Pd5InGe (P4/mmm, no. 123) by ML-r2SCAN meta-GGA -> shear modulus 54 GPa
CdBe4S5 (I-4), temperature: 300 by ML-r2SCAN meta-GGA -> Tr(κ_L)/3 of the isotopically pure material at room temperature (BTE, r2SCAN functional) 15.8 W m⁻¹ K⁻¹
SSb2Te4 (R3m, no. 160) by ML-r2SCAN+D4 -> Tr(κ_L)/3 of the isotopically pure material at room temperature (BTE, r2SCAN functional) 1.10 W m⁻¹ K⁻¹
amorphous SiO2/HfO2 with a mixed-oxide dipole layer (75% Nd, 25% Nb) by ML-r2SCAN meta-GGA (remark: a learned potential made the glass; this method failed a lab check; the HfO2 is largely crystalline) -> threshold voltage shift ΔV_th -0.431 V
BiAgS2 (P3_121, no. 152), (10-10)-oriented surface by ML-RPBE -> RPBE ΔE_ads(*H) 0.42 eV
ZnGaON (P3m1, no. 156) by ML-evGW0 -> predicted E_g 3.06 eV
GeSbSe2S2 (I4/mmm, no. 139) by ML-r2SCAN+rVV10 -> plasma frequency ω_p 3.35 eV
Si3Mo2Mn3N2 (P6_3/mmc, no. 194) by ML-r2SCAN, quasi-harmonic to first order -> direction-averaged linear expansion coefficient α_L(300 K) computed with the r2SCAN functional 8.2 ppm/K
Mg4IrPtAl2 (P-6m2) by ML-r2SCAN meta-GGA -> shear modulus 49 GPa
Y5Zr4Ga10Ir7 (P31m, no. 157) by ML-r2SCAN meta-GGA -> room-temperature resistivity 104 uOhm cm
CaRhF6 (R-3), (01-12) surface by ML-r2SCAN meta-GGA -> ionization energy 7.78 eV
Pd2B on InGaP2(001) by ML-r2SCAN with HSE06 band edges (remark: this method failed a lab check) -> electron barrier height 0.92 eV